{"formula": "2L-MnSeS₄", "xc": "ML-r2SCAN+rVV10", "remark": "this method failed a lab check", "energy per unit area required to separate the layers [J m-2]": 0.300}